Values estimated by a neural network for materials that may not exist

Within ML-r2SCAN, a VIr3/InGaP2 (110) Schottky contact is found to have an interfacial energy of 0.87 J/m2.